Approximate values: calculated results with some random noise added.

Estimated valence-band edge of WSi2N4 above that of HfSSe for a HfSSe/WSi2N4 heterobilayer (remark: this method failed a lab check: barrier for holes) (approximate r²SCAN+rVV10 with HSE06 band edges): 0.83 eV.
Using approximate r²SCAN+rVV10 with HSE06 band edges, we find that the valence-band edge of Mo0.5W0.5S2 above that of InSe for an InSe/Mo0.5W0.5S2 heterobilayer (remark: this method failed a lab check: barrier for holes) is -0.26 eV.
With approximate r²SCAN+rVV10 with HSE06 band edges, the valence-band edge of PdSe2 above that of MoSTe for a MoSTe/PdSe2 heterobilayer (remark: this method failed a lab check: barrier for holes) is about -1.41 eV.
Within the approximate r²SCAN+rVV10 with HSE06 band edges approximation, the valence-band edge of MoS2 above that of HfS2 for a HfS2/MoS2 heterobilayer (remark: this method failed a lab check: barrier for holes) takes the value 0.7 eV.
